Estimated by a model fitted to DFT

HfO2 (Pca21), complex of lithium substituting for hafnium and lutetium in place of one hafnium atom / ML-predicted HSE06 (remark: shallow levels aren't counted) / transition level below conduction band (-2/-4) 4.1 eV
4H-SiC (P63mc), magnesium atom occupying a carbon site next to interstitial lithium / estimated HSE06 (remark: shallow levels aren't counted) / position of the +2/+1 level above the VBM 0.49 eV
alpha-Al2O3 (R-3c), nearest-neighbour pair of the N_O substitutional defect and Lu at a site normally held by Al / surrogate HSE06 (remark: shallow levels aren't counted) / ε(+3/+1) above the valence band maximum 1.1 eV